Surrogate-model predictions

Compound & Space group & Case & Functional & Remark & Result \\
\hline
cubic CdTe & - & one Ge atom in place of a host Cd atom as a nearest neighbour of F at an interstitial site & ML-HSE06 & - & binding energy with the Fermi level at mid-gap 0.81 eV \\
α-quartz SiO2 & - & first-neighbour pair formed by the Be-on-Si substitution and the Ge_Si substitutional defect & ML-estimated HSE06 & - & complex binding energy, Be_Si(0) + Ge_Si(0) → Be_Si–Ge_Si(0) 0.27 eV \\
wurtzite GaN & P63mc & complex of lithium at a gallium site and an extra, interstitial chlorine atom & ML-predicted HSE06 & shallow levels aren't counted & energy of the +1/0 transition above the valence band top 0.47 eV \\
diamond cubic Si & Fd-3m & Pd on Si's site next to interstitial vanadium (V, which isn't a vacancy) & ML-estimated HSE06 & - & E$_{b}$ (Pd$_\text{Si}^{0}$ + vanadium$_\text{i}^{+}$ ⇌ (Pd$_\text{Si}$-vanadium$_\text{i}$)$^{+}$, energy released on pairing) 1.26 eV \\
crystalline InGaZnO4, with Ga and Zn ordered in rows & - & single Mg atom replacing In immediately neighbouring W occupying one In site & ML-estimated HSE06 & - & defect-pair binding energy for Mg_In(-1) + W_In(+3) → Mg_In–W_In(+2) 1.13 eV \\
rutile SnO2 & P42/mnm & In_Sn-Mg_Sn pair & ML-estimated HSE06 & - & binding energy for In_Sn(0) + Mg_Sn(+1) → In_Sn–Mg_Sn(+1) 0.95 eV \\
wurtzite ZnO & - & C_O-Lu_Zn complex & ML-estimated HSE06 & shallow levels aren't counted & (+4/+3) level measured from the valence band maximum 0.11 eV \\
HfO2 & Pca21 & I(i) carrying total charge +1, polar orthorhombic & ML-r2SCAN & - & rate-limiting migration barrier 1.15 eV \\
β-Ga2O3 & C2/m & interstitial Ga next to interstitial O & surrogate HSE06 & shallow levels aren't counted & +3/+1 level relative to the VBM 1.72 eV \\
β-Si3N4 & - & B on Si's site next to Sn on Si's site & estimated HSE06 & - & charge-neutral pair binding energy 0.32 eV \\
α-Al2O3 & - & nearest-neighbor pair of a vacant Al site and a W_Al substitution & ML-predicted HSE06 & - & reaction energy gain for W_Al(0) + v_Al(-3) → W_Al–v_Al(-3) 0.43 eV \\
wurtzite BeO & - & V_O-C_i pair & ML-predicted HSE06 & - & binding energy in the neutral charge state 3.1 eV \\
4H-SiC & - & O_Si-Te_C pair & ML-HSE06 & - & stabilization energy of the pair in O_Si(-1) + Te_C(0) → O_Si–Te_C(-1) 3.76 eV \\
Ge & Fd-3m & Au interstitial with charge -1, diamond-cubic & estimated r2SCAN & - & migration barrier 0.53 eV \\
2H-WSe2 & - & single Ta atom replacing W with Na occupying one W site as its nearest neighbour & estimated HSE06 & shallow levels aren't counted & depth of the 0/-1 level below the CBM 1.02 eV \\
Y2O3 & Ia-3 & interstitial W atom, q = 0, bixbyite & ML-predicted r2SCAN & - & kinetic barrier to long-range diffusion 1.92 eV \\
hexagonal La2O3 & - & nearest-neighbor pair of hafnium at a lanthanum site and arsenic replacing an oxygen atom & ML-HSE06 & - & fixed-charge binding energy (q = +6) 0.45 eV \\
zinc-blende AlAs & - & interstitial P atom with charge +1 & ML-r2SCAN & - & kinetic barrier to long-range diffusion 0.84 eV \\
zinc-blende GaAs & F-43m & Al on Ga's site next to Re on Ga's site & estimated HSE06 & shallow levels aren't counted & transition level above valence band (+2/+1) 0.21 eV \\
monoclinic ZrO2 & P21/c & F occupying one O site with Mo substituting for Zr as its nearest neighbour & estimated HSE06 & - & binding energy for E_F pinned at mid-gap -0.34 eV \\
bixbyite In2O3 & Ia-3 & S on the O sublattice as a nearest neighbour of a vacancy left by a missing O atom & ML-estimated HSE06 & shallow levels aren't counted & +8/+4 level relative to the VBM 0.23 eV \\
HfZrO4 & Pc & Si on Zr's site next to Ta on Zr's site, an ordered alloy & ML-estimated HSE06 & shallow levels aren't counted & +1/-1 ionization level above the VBM 4.88 eV \\
tetragonal GeO2 & - & complex of a Lu_Ge substitution and a Na_i interstitial & ML-HSE06 & shallow levels aren't counted & position of the +1/0 level above the VBM 0.3 eV \\
rhombohedral LaAlO3 & - & V_O-C_i pair & surrogate HSE06 & shallow levels aren't counted & transition level above valence band (+6/+4) 1.51 eV \\
zinc-blende InP & F-43m & Re_In-Zr_In pair & estimated HSE06 & - & binding energy (positive if they attract) (Fermi level at the valence band's top) -0.52 eV \\
zinc-blende BAs & - & Ca_B–V_B complex in the -4 charge state & ML-estimated r2SCAN & - & migration energy 3.72 eV \\
α-CaF2 & - & Zr_Ca substitution beside substitutional silicon on the calcium sublattice & surrogate HSE06 & shallow levels aren't counted & transition level above valence band (+2/+1) 6.61 eV \\
diamond & - & Mg at a C site next to Zn on the C site & ML-estimated HSE06 & - & pair binding energy (Mg_C(0) + Zn_C(-1) → Mg_C–Zn_C(-1)) 5.71 eV \\
fluorite-type NiSi2 & - & P on Ni moving with a neighbouring V_Ni & ML-estimated r2SCAN & - & migration enthalpy 2.78 eV \\
wurtzite AlN & P63mc & P on N's site next to interstitial N & surrogate HSE06 & shallow levels aren't counted & transition level above valence band (+3/+2) 1.26 eV \\